Rough figures, taken from calculations and perturbed at random

monoclinic HfO2 (space group P21/c), single Sc atom replacing Hf as a nearest neighbour of a vacant O site | approximate HSE06 | association energy for Sc_Hf(0) + v_O(+2) → Sc_Hf–v_O(+2) 0.44 eV